Read every value below as a machine-learned estimate of what the stated method would give, not as a calculation or measurement. Some random noise has been added.

The entry for ZrO2-ended BaZrO3(001) (cubic perovskite structure) covered first with Cl impurities at 1.2e15 cm⁻² and then with Os(0001) (remark: not checked against measurements) records the estimated r2SCAN relaxed work of separation (cost per unit area of detaching the film, with the impurity on the more favourable face) as about 0.34 J/m2.
Note on Na(110)/B-ended rhombohedral MoB2-type MoB2(0001) with 7.1e14 atoms/cm² of C between film and substrate (remark: this method has passed no lab check, and failed one on pairs that react): relaxed work of separation (impurity left on the energetically preferred surface) with estimated r2SCAN+rVV10 is about 1.82 J/m2.
Next is Tl(0001) deposited over C at a coverage of 1.46 ML on Pd2Si(0001) (Fe2P structure) (remark: this method has passed no lab check, and failed one on pairs that react), where estimated r2SCAN+rVV10 puts the impurity-modified work of separation at about 1.0 J/m2.
Using estimated HSE06, we find that the neutral binding energy (referenced to the two isolated neutral defects, positive if pairing is favoured) for Ru at a site normally held by Si in the first coordination shell of the Sr_Si substitutional defect in SiGe, ordered as zinc blende (the real alloy is random) is 0.57 eV.
According to estimated r2SCAN, the relaxed adhesion energy (work per area to split the interface, minimized over which surface keeps the impurity) for an interface holding 5.3 atoms/nm² of S between Sn(100) and MnP-type PtSi(111) (remark: not checked against measurements) equals 0.8 J/m2.
Estimated HSE06 defect-defect binding energy for a pair of adjacent defects in germanium comprising S at an interstitial site and the Pt interstitial (remark: all defects neutral): 0.89 eV.
We consider As substituting for Ge at an interface site in the Ir2Si/Ge(111) stack (remark: an idealized interface), for which the estimated r2SCAN segregation energy (dopant energy at the best interface site minus that inside the semiconductor) is about -0.6 eV.
